Hf$_{0.91}$Ta$_{0.09}$O$_{0.308}$N$_{1.158}$ glass by ML-r²SCAN+rVV10 (remark: a learned potential made the glass) => formation energy -2.13 eV/atom
amorphous Ge22P24Se54 by ML-r²SCAN+rVV10 (remark: a learned potential made the glass) => formation energy -0.09 eV/atom
87.6SiO$_{2}$–5.1K$_{2}$O–3.9P$_{2}$O$_{5}$–3.4Al$_{2}$O$_{3}$ glass (mol%) by ML-r²SCAN+rVV10 (remark: a learned potential made the glass) => formation energy -2.92 eV/atom
amorphous Al70Zr22Cu8 oxide by ML-r²SCAN+rVV10 (remark: a learned potential made the glass) => formation energy -3.23 eV/atom
amorphous Ni75Al25 by ML-r2SCAN (remark: a learned potential made the glass) => formation energy -0.25 eV/atom
Ta$_{0.81}$Si$_{0.1}$Sr$_{0.09}$O$_{1.742}$N$_{0.382}$ glass by ML-r²SCAN+rVV10 (remark: a learned potential made the glass) => formation energy -2.75 eV/atom
amorphous Si66B25Zr9 oxynitride with 40% N by ML-r²SCAN+rVV10 (remark: a learned potential made the glass) => formation energy -2.10 eV/atom
Si$_{65}$B$_{35}$ glass (ρ = 2.244 g/cm³) by ML-r²SCAN+rVV10 (remark: a learned potential made the glass) => formation energy 0.32 eV/atom
amorphous Hf79Zn21 oxide by ML-r²SCAN+rVV10 (remark: a learned potential made the glass) => formation energy -3.40 eV/atom
amorphous Y78Al8Zr7Hf7 oxide by ML-r²SCAN+rVV10 (remark: a learned potential made the glass) => formation energy -3.77 eV/atom
59.8TiO$_{2}$–23.9GeO$_{2}$–8.7Nb$_{2}$O$_{5}$–7.6ZrO$_{2}$ glass (mol%) by ML-r²SCAN+rVV10 (remark: a learned potential made the glass) => formation energy -2.89 eV/atom
51.5In$_{2}$O$_{3}$–25.8ZnO–22.7SnO$_{2}$ glass (mol%) by ML-r²SCAN+rVV10 (remark: a learned potential made the glass) => formation energy -1.74 eV/atom
non-crystalline Fe$_{63}$B$_{25}$P$_{12}$ by ML-r2SCAN (remark: a learned potential made the glass) => formation energy -0.07 eV/atom
As$_{27}$Ge$_{36}$Se$_{37}$ glass by ML-r²SCAN+rVV10 (remark: a learned potential made the glass) => formation energy -0.05 eV/atom
amorphous Zr68P32 by ML-r2SCAN (remark: a learned potential made the glass) => formation energy -0.91 eV/atom
48.1Bi$_{2}$O$_{3}$–51.9ZrO$_{2}$ glass (mol%) by ML-r²SCAN+rVV10 (remark: a learned potential made the glass) => formation energy -2.22 eV/atom